Within ML-r²SCAN, a neutral F vacancy in Rb2HgF4 (I4/mmm) (F-rich) is found to have a formation energy of 3.69 eV.
V_{O}⁰ in cubic Cs1 Na1 O4 P1 Rb1 (P213) (O-rich) was studied in ML-r²SCAN, where its formation energy equals 5.06 eV.
Within ML-r²SCAN, a neutral Ir vacancy in Sr2Ir3As4 (Fmmm) (Ir-rich) is found to have a formation energy of 0.56 eV.
V_{Ce}⁰ in monoclinic C2 Ce1 O4 (P21/c) (Ce-rich) was studied in ML-r²SCAN+U, where its formation energy equals 9.53 eV.
V_{Ga}⁰ in tetragonal Co2 Ga2 Gd1 (I-42m) (Ga-rich) was studied in ML-r²SCAN, where its formation energy equals 2.25 eV.
Within ML-r²SCAN, V_{F}⁰ in orthorhombic Al1 F3 (P212121) (F-rich) is found to have a formation energy of 7.16 eV.
Within ML-r²SCAN, V_{Cu}⁰ in tetragonal Cu1 Pd2 Zr1 (P4/nmm) (Cu-rich) is found to have a formation energy of 0.99 eV.
Within ML-r²SCAN+rVV10, a neutral Mg vacancy in MgGa2TiO6 (Pna21) (Mg-rich) is found to have a formation energy of 9.14 eV.
V_{O}⁰ in pyrochlore Lu2Ir2O7 (O-rich) was studied in ML-r²SCAN, where its formation energy equals 3.65 eV.
Within ML-r²SCAN, a neutral O vacancy in C12H10CrO3S (P21) (O-rich) is found to have a formation energy of 3.54 eV.
V_{O}⁰ in monoclinic Hf1 O6 Pd1 Sr2 (C2) (O-rich) was studied in ML-r²SCAN+rVV10, where its formation energy equals 2.69 eV.
V_{Se}⁰ in orthorhombic K2 Pa1 Pd1 Se6 Y1 (Immm) (Se-rich) was studied in ML-r²SCAN, where its formation energy equals 1.76 eV.
V_{Br}⁰ in rhombohedral Ag4 Br6 Pb1 (R-3c) (Br-rich) was studied in ML-r²SCAN+rVV10, where its formation energy equals 2.37 eV.
V_{Ni}⁰ in cubic Ni3 Pt1 (Pm-3m) (Ni-rich) was studied in ML-r²SCAN, where its formation energy equals 1.22 eV.
V_{V}⁰ in tetragonal Lu1 O4 V1 (I41/amd) (V-rich) was studied in ML-r²SCAN, where its formation energy equals 13.71 eV.
Within ML-r²SCAN, V_{O}⁰ in triclinic Ni1 O2 S2 Y1 (P1) (O-rich) is found to have a formation energy of 3.71 eV.